formula & space group & theory & predicted E$_{gap}$ [eV] \\
\hline
WSiO5 & P4/n & ML-DFT (r2SCAN) & 3.50 \\
Ra2GaSbO6 & R-3m & ML-DFT (r2SCAN) & 2.42 \\
Cd$_{3}$Cu$_{4}$Te$_{3}$Pb$_{2}$O$_{18}$ & C2/c, No. 15 & ML-r2SCAN+rVV10 & 1.29 \\
Ti$_{6}$Ag$_{2}$PS$_{14}$ & R3m, No. 160 & ML-DFT (r2SCAN) & 0.00 \\